Crystal	Symmetry	Case	Theory	Remark	Result
Li2MnGeSe2S2	C2	(100) surface	ML-r²SCAN	-	ionization energy 5.60 eV
1L PtS2 in contact with Al (111)	-	-	ML-r²SCAN+rVV10	-	unrelaxed work of separation 0.77 J/m²
film of Ti2AlN (0001) [P63/mmc] on Gd3NbO7 (100) [Cmcm]	-	-	ML-r²SCAN+rVV10 with HSE06 band edges	this method failed a lab check; 4f levels left out	electron barrier 0.41 eV
GaF3 (11-20) [R-3c]/AlSb (110) [F-43m] heterojunction	-	-	ML-r²SCAN+rVV10 with HSE06 band edges	-	valence offset (film less substrate) -6.25 eV